# Learned estimates of DFT results for known or invented materials

| formula | space group | case | method | remark | result |
|---|---|---|---|---|---|
| hexagonal MnTe(11-20) grown on cubic SrF2(111) | - | - | ML-r2SCAN+rVV10 | this method failed a lab check | ideal work of separation (W_sep) 0.4 J/m^2 |
| tetragonal CdRh2La2 | P4/mbm, tetragonal | - | ML-DFT (r2SCAN) | - | Drude plasma energy ħΩ_p 3.2 eV |
| orthorhombic ZnRu5Y6 | Immm, orthorhombic | - | ML-DFT (r2SCAN) | - | ΔE_f -0.4 eV/atom |
| monoclinic NiH6C4O6 | P2_1/c, monoclinic | - | ML-DFT (r2SCAN) | without LO-TO splitting | highest Γ-point phonon frequency 3302 1/cm |
| TbZn2Ge2 | I4/mmm | (103) surface | an ML model of the study of adsorption in HSE06+D4 (starting from r2SCAN's structures) | - | N adsorption energy (HSE06+D4) 0.0 eV |
| tetragonal AuNi2Re6V2Sc4 (101) surface | P4/mbm, tetragonal | - | ML-DFT (r2SCAN) | - | surface energy γ 2.4 J/m^2 |
| trigonal V2TiO4 (0001) surface | P-3m1, trigonal | from the bulk band edges | ML-hybrid DFT (HSE06) | - | ionization potential 4.8 eV |
| monoclinic Al9Rh3Hf2 (100) surface | C2/c, monoclinic | - | ML-DFT (r2SCAN) | - | surface energy γ 1.9 J/m^2 |
| Zr6BSbC4 | Pc | - | ML-DFT (r2SCAN) | - | ΔE_f -0.9 eV/atom |
| glassy LaSnGaOx (La:Sn:Ga = 79:12:9) | - | - | ML-r2SCAN+rVV10 | a learned potential made the glass | ρ 6.2 g/cm3 |
| monoclinic PtMn2 (112) surface | P2_1/c, monoclinic | - | ML-RPBE | - | hydrogen adsorption energy calculated with the RPBE functional -0.4 eV |
| glassy Al–Te–Se (15 at.% Al, 31 at.% Te and 54 at.% Se) | - | - | ML-r2SCAN with HSE06's shift | a learned potential made the glass; this method failed a lab check | predicted optical gap E_opt from Tauc extrapolation 0.9 eV |
| tetragonal Bi3Si | P-4m2, tetragonal | neutral Bi vacancy, in the bismuth-rich limit | ML-DFT (r2SCAN) | - | formation energy 0.5 eV |
| Ba2CaTm3Al12 | F-43m | - | ML-DFT (r2SCAN) | - | K_0 65 GPa |
| tetragonal ZnBaGe2O6 | I4/mmm, tetragonal | - | ML-hybrid DFT (HSE06) | - | electronic dielectric constant 3.3 |
| amorphous Te58Mo42 oxide | - | - | ML-r2SCAN+rVV10 | a learned potential made the glass | per-atom formation energy -1.6 eV/atom |
| tetragonal ScBa2LiO4 | P4/mmm, tetragonal | - | ML-hybrid DFT (HSE06) | - | electronic dielectric constant 3.8 |
| Ir(111) on top of BeO(10−10) (wurtzite type) | - | - | ML-r2SCAN+rVV10 | this method failed a lab check | separation work 0.8 J/m^2 |
| CsAcSnSe3 | P21/m | - | ML-r2SCAN+rVV10 and PBEsol+U | - | electronic dielectric constant 6.2 |
| C15 LuIr2(111)/orthorhombic Sr2PdO3(001) interface | - | - | ML-r2SCAN+rVV10 with HSE06 band edges | this method failed a lab check | Schottky barrier Φ_n 0.5 eV |
| Sr3Nb2O8 | C2/c | - | ML-r2SCAN0 | - | static ε_r 11 |
| orthorhombic K4BN2Cl | Fdd2, orthorhombic | - | ML-DFT (r2SCAN) | - | ΔE_f -0.9 eV/atom |
| Ge0.4375Si0.5625/Ge0.1875Si0.8125 heterojunction, coherently strained to (001)-oriented GaAs | - | - | ML-HSE06 with spin–orbit coupling | this method failed a lab check | valence-band offset (Si0.5625Ge0.4375 minus Si0.8125Ge0.1875) 0.1 eV |
| orthorhombic NbB(001) grown on monoclinic CaGa4O7(110) | - | - | ML-r2SCAN+rVV10 | this method failed a lab check | ideal work of separation (W_sep) 2.5 J/m^2 |